{"formula": "amorphous Si₀.₄₆Al₀.₃₂Y₀.₂₂O₁.₀₇₃N₀.₄₃₈", "xc": "an ML model of a learned potential", "density (d) [g/cm3]": 3.4}
{"formula": "triclinic Ni₂Si₅Au₂", "sg": "P1̄", "xc": "ML-r2SCAN meta-GGA", "plasma energy [eV]": 4.6}
{"formula": "tetragonal Pd₈Al", "sg": "I4/mmm", "xc": "ML-r2SCAN meta-GGA", "formation energy [eV per atom]": -0.3}
{"formula": "a-Zn₀.₈Zr₀.₂O₂.₃ on a 4H-SiC substrate", "xc": "ML-r2SCAN with hybrid band edges", "remark": "a learned potential made the glass; this method failed a lab check", "conduction band offset E_c(Zn₀.₈Zr₀.₂O₂.₃) − E_c(4H-SiC) [eV]": -0.2}
{"formula": "largely disordered LaHf gate on a-Al₂O₃, with 2 O/nm² at the interface", "xc": "ML-r2SCAN meta-GGA", "remark": "a learned potential made the glass; this method failed a lab check", "EWF [eV]": 3.2}
{"formula": "amorphous Zr67Nb17Ta16 oxide", "xc": "ML-r2SCAN with HSE06's shift", "remark": "a learned potential made the glass; this method failed a lab check", "predicted Tauc-plot optical bandgap [eV]": 4.5}
{"formula": "orthorhombic Ba₂Al₂Zn₃Se₈", "sg": "Pnma", "case": "nitrogen dopant on a selenium site, optimal growth conditions for forming the defect", "xc": "ML-r2SCAN+rVV10 with HSE06 band edges", "remark": "further charges may be stable", "defect formation energy with E_F halfway between the VBM and CBM [eV]": 2.0}
{"formula": "(001)-oriented monoclinic Mg₃Ta₂Nb₉Pd₁₂Pt₁₂ surface", "sg": "C2/m", "xc": "ML-RPBE", "DFT-RPBE adsorption energy E_ads of H [eV]": -0.2}
{"formula": "Ba₃P₁₄(101̄) (P2₁/c)/nickel fluoride (100) (P4₂/mnm) junction, fit 2", "xc": "ML-r2SCAN+rVV10 with HSE06 band edges", "valence band offset E_v(Ba₃P₁₄) − E_v(NiF₂) [eV]": 2.7}
{"formula": "orthorhombic Fe₅N₃O₂", "sg": "Pnma", "xc": "ML-r2SCAN meta-GGA", "remark": "without LO-TO splitting", "highest phonon wavenumber at q = 0 (without LO–TO splitting) [1/cm]": 666}
{"formula": "interface of InGaAs (In fraction 0.5625) with In₀.₄₃₇₅Al₀.₅₆₂₅As₀.₃₇₅P₀.₆₂₅, pseudomorphic on GaAs(001)", "xc": "ML-HSE06 with spin–orbit coupling", "remark": "this method failed a lab check", "valence band offset E_v(In₀.₅₆₂₅Ga₀.₄₃₇₅As) − E_v(In₀.₄₃₇₅Al₀.₅₆₂₅As₀.₃₇₅P₀.₆₂₅) [eV]": 0.7}
{"formula": "(100)-oriented orthorhombic GeSe surface", "sg": "Pnma", "xc": "ML-r2SCAN+rVV10", "ionization energy [eV]": 4.9}